Estimates, from a fitted model

# ML-estimated Poisson's ratio; ML-estimated Debye temperature θ_D [K]; ML-estimated shear modulus G [GPa]; ML-estimated heat of formation [eV per atom]; ML-estimated volume per atom [Å³]
SnMg4Hf3N8 | 0.21 557 129 -1.38 11.22
AlNb6GeC4 | 0.24 527 125 -0.63 13.24
Zn8Ni5 | 0.32 375 54 -0.25 12.70
CuCdMgSe3 | 0.36 210 17.1 -0.80 24.3
Ca0.99Ba0.01Fe2As2Sn0.015 | 0.32 251 26.8 -0.59 17.39
TbCs2Si2 | 0.27 158 11.5 -0.35 35.6
Nb8Zr2Si9N | 0.23 544 123 -0.81 15.32
Mn1.071Te0.95Zn0.009Se0.05Ag0.02 | 0.31 191 18.8 -0.53 26.4
TaTiCN | 0.23 649 197 -1.27 10.33
Tm0.97Ho0.03 | 0.23 195 29.3 -0.09 30.3
Ti1.5Hf1.5Al1.1C1.8 | 0.19 534 120 -0.84 14.20
Ni2C (P-31m, No. 162) | 0.35 445 73 0.07 9.28
CsKSe | 0.31 140 6.7 -1.34 40.2